Estimated by a model fitted to DFT

Calculations on HfIr3(100) (Pm-3m) on a Ni3Si(100) (Pm-3m) substrate with ML-estimated r2SCAN+rVV10 yield a work of separation of 5.46 J/m².

With ML-estimated r2SCAN+rVV10, we obtain for P6422 TaSi2(10-11) on P41212 TeO2(100) (remark: this method failed a lab check: work of separation) a work of separation of 1.53 J/m².

With ML-estimated r2SCAN+rVV10, we obtain for Pd(111) on BN(110) (zinc blende structure) (remark: this method failed its lab check) a work of separation of 1.79 J/m².

Calculations on Pm-3m TiRu(110) on P6/mmm NdGa2(0001) with ML-estimated r2SCAN+rVV10 yield a work of separation of 3.29 J/m².

Calculations on Pt(100) (Fm-3m) on a BaNb4O6(001) (P4/mmm) substrate with ML-estimated r2SCAN+rVV10 yield a work of separation of 2.31 J/m².

With ML-estimated r2SCAN+rVV10, we obtain for Ag2F(01-11) (P-3m1) on an YH2(111) (Fm-3m) substrate a work of separation of 2.51 J/m².

Calculations on TiAl(110) (P4/mmm) on a Ge(110) (Fd-3m) substrate with ML-estimated r2SCAN+rVV10 (remark: this method failed a lab check: work of separation) yield a work of separation of 2.5 J/m².

Calculations on Fm-3m ZrC(100) on I4/mcm Cr5B3(001) with ML-estimated r2SCAN+rVV10 yield a work of separation of 4.38 J/m².